Machine-learning estimates, not calculations

1. SiGe, ordered as zinc blende (the real alloy is random), Li on Si's site next to a vacancy of Si: ML-HSE06 binding energy (positive if they attract) (Li_Si(0) + v_Si(0) → Li_Si–v_Si(0)) 1.19 eV
2. 2H-AlN, tin substituting for aluminum beside bromine at a nitrogen site: ML-predicted HSE06 pair binding energy at total charge +1 1.62 eV
3. diamond cubic Si [Fd-3m], complex of an As_Si substitution and a Mn interstitial: surrogate HSE06 (remark: shallow levels aren't counted) ε(+2/+1) referenced to the valence band edge 0.58 eV
4. monoclinic ZrO2 [P21/c], nearest-neighbor pair of interstitial Cr and interstitial Be: estimated HSE06 binding energy (attraction positive) for Be_i(+2) + Cr_i(0) → Be_i–Cr_i(+2) 0.48 eV
5. ZrN [Fm-3m], In substituting Zr and migrating via a Zr vacancy, rock-salt: surrogate r2SCAN migration enthalpy 3.56 eV
6. ZB InP, nearest-neighbor pair of Zn substituting for In and C on the In site: surrogate HSE06 binding energy with the Fermi level at mid-gap 0.33 eV
7. ZnS, mobile interstitial Ti [0], zinc-blende: estimated r2SCAN migration enthalpy 1.08 eV
8. bulk 2H-WSe2, Ga_W-Mo_W pair: ML-estimated HSE06 binding energy (positive if they attract) (Ga_W(-3) + Mo_W(0) → Ga_W–Mo_W(-3)) -0.21 eV